# Predictions of a model fitted to DFT for possibly hypothetical materials

compound	space group	method	G [GPa]
BiGdCuSrO₆	P1̄, #2	ML-r²SCAN	55
Ti3Si14HBr7	P2/m	ML-r²SCAN	17.9
La₃C₂	P3̄m1, #164	ML-r2SCAN+rVV10	12.1
RuIn₃₁Te₁₆Se₃₂	Cm, #8	ML-r2SCAN+rVV10	11.4